None of the values below was calculated or measured; each is a machine-learned estimate of what the named method would yield. Some random noise has been added.

With the surrogate HSE06 functional, the pairing energy (isolated neutral defects minus neutral pair, positive if bound) for the nearest-neighbour pair of Ru at a site normally held by Al and the P-on-Al substitution in α-Al2O3 works out to about 2.1 eV.
The surrogate HSE06 binding energy (cost of moving the two defects far apart, all species neutral) for substitutional Si on the N site directly beside Fe on the Ga sublattice in wurtzite GaN is 1.9 eV.
The surrogate HSE06 data give the pair binding strength (energy by which the neutral pair lies below its separate neutral constituents) for a defect pair in monolayer WSe2 with the Se vacancy next to La at a site normally held by W as 1.7 eV.
System: a defect pair in SiC (F-43m) with the Zr interstitial next to the Li-on-Si substitution; functional: surrogate HSE06; neutral-pair binding energy (positive when the pair is more stable than its separate neutral parts): 9.0 eV.
Q: What is the surrogate HSE06 pair binding energy (energy of the isolated neutral defects minus that of the neutral pair) for the nearest-neighbour pair of a single Ti interstitial and Te on the N sublattice in wurtzite AlN? A: -0.32 eV.
The surrogate HSE06 prediction for the pair binding energy of the Re_Ga substitutional defect directly beside an interstitial Sc atom in wurtzite GaN (remark: all defects neutral) is 0.25 eV.
Within surrogate HSE06, the pair binding energy (neutral charge states, negative if unbound) for the S interstitial paired with substitutional F on the As site at nearest-neighbour distance in zinc-blende GaAs comes to 4.1 eV.
For a defect pair in rhombohedral LaAlO3 with the Ga-on-Al substitution next to a single C atom replacing O, surrogate HSE06 gives the binding energy (neutral pair relative to its separate neutral parts, positive if bound) as about 0.6 eV.
